crystal	space group	system	theory	remark	result
AcAlN2	No. 59	-	ML-r²SCAN	-	conduction-band effective mass 0.37 m_e
ScNbRh2Bi2	Pmn21	(110) surface	ML-r²SCAN	-	valence band maximum below the vacuum level 3.96 eV
HgPdO2	Cmcm	at 300 K	ML-r²SCAN+rVV10	-	lattice thermal conductivity κ_l in the absence of isotopic disorder 12.7 W/(m K)
amorphous Al2O3–La2O3 (58 mol% Al2O3, 42 mol% La2O3)	-	-	ML-r²SCAN with HSE06's shift	a learned potential made the glass; this method failed a lab check	predicted Tauc gap 5.80 eV
amorphous Ni79Mg21 oxide	-	-	ML-r²SCAN+rVV10	a learned potential made the glass	ΔE_form -1.70 eV atom⁻¹
Zn2Ag6SnPd6Pt3	F222	-	ML-r²SCAN	-	G 44.8 GPa
Tl(0001) deposited on β-gallia-structured Ga2O3(100)	-	-	ML-r²SCAN+rVV10 with HSE06 band edges	-	n-type SBH 0.19 eV
fcc zirconium	-	scandium dissolved at low concentration	ML-r²SCAN	-	solution energy E_sol (elemental solute reference) 0.10 eV